These calculated values have been blurred a little, so none is exact

approximate HSE06 hybrid DFT predicts that the (Ca_Al–Ga_Al) defect complex in alpha-Al2O3 has a transition level ε(1-/0) measured from the VBM of 0.9 eV.

approximate HSE06 hybrid DFT predicts that the (Sc_Hf–V_O) defect complex in monoclinic HfO2 (space group P2_1/c) (remark: at or just beyond a band edge in HSE06) has a transition level ε(3-/2-) measured from the VBM of 5.63 eV.

approximate HSE06 hybrid DFT gives the (V_O–V_O) defect complex in HfSiO4 (space group I4_1/amd) a transition level ε(3-/2-) measured from the VBM of 6.71 eV.

approximate HSE06 hybrid DFT gives the (F_O–V_O) defect complex in cubic Y2O3 (space group Ia-3) a transition level ε(1+/2+) measured from the VBM of 3.96 eV.